At the ML-r2SCAN level, Ca1 N6 Ti4 (20-1) (C2/m) (from the bulk band edges) shows an ionization energy of 4.40 eV.
At the ML-r2SCAN level, amorphous SiO2/HfO2 with a mixed-oxide dipole layer (50% Ac, 50% Ce) (remark: a learned potential made the glass; this method failed a lab check; the HfO2 is largely crystalline) shows a threshold shift of -0.540 V.
According to ML-r2SCAN+U, Ba8 Fe2 O13 Ru2 (C2/m) has an energy of formation of -2.41 eV/atom.
According to ML-HSE06+SOC, the In0.5625Al0.4375As0.6875Sb0.3125/InxAl1−xSb (x = 0.3125) heterojunction grown on Al0.25Ga0.75Sb(001) (remark: this method failed a lab check) has a hole barrier from the first layer into the second of -0.33 eV.
According to ML-r2SCAN, Zn4Cu3S6O25 (P4/mmm) has an estimated band gap of 0.91 eV.
At the ML-r2SCAN+U+rVV10 and HSE06 level, Ca4 Cl9 Tl1 (I41/a) shows an electronic permittivity of 3.09.
At the ML-r2SCAN on a learned potential's paths level, Ga migration by the vacancy mechanism in Ba3Ga4 (Immm) (path: the easiest) shows a migration barrier of 1.09 eV.
At the ML-r2SCAN on a learned potential's paths level, interstitial B (B(i)) diffusion in aluminium diboride (P6/mmm) (path: the easiest) shows a migration barrier of 0.56 eV.